Estimates, from a fitted model

# ML-estimated band gap [eV]; ML-estimated enthalpy of formation [eV per atom]; ML-estimated melting temperature T_m [kelvins]
Cs₂Hg₃Si₂S₈ = 2.95 -0.8 930
HNiPO₄ = 4.96 -1.9 1200
NaLaTe₂ = 2.33 -1.6 1400
Rb₂KDyF₆ = 9.49 -3.6 1300
MnTeGaO6 = 2.48 -1.7 1400
Na₀.₉Rb₀.₁InTe₂O₆ = 4.05 -1.5 1100
Ga₁.₂₃Sb₀.₇₇Se₀.₀₆ = 0.64 -0.20 780
Pb₀.₆Eu₀.₄Te₀.₅₅Se₀.₃₅S₀.₁ = 0.73 -1.1 1300
K₂In₂SnS₆ = 2.57 -1.0 1000
Y₆Mg₃BeS₁₃ = 3.21 -2.1 1700
Fe₀.₉₉Te₀.₁₆Se₀.₈₄ = 0.63 -0.33 1300
DyAl₂ClO₄ = 6.52 -3.4 2000
Y₇Bi₂O₅F₁₇ = 4.89 -3.8 1500
Co₆PS₅Cl = 0.74 -0.58 1300
CsCo₀.₃Ni₀.₇Cl₃ = 3.26 -1.6 920
Y₃As₃OsCl₂O₁₃ = 2.58 -2.4 1500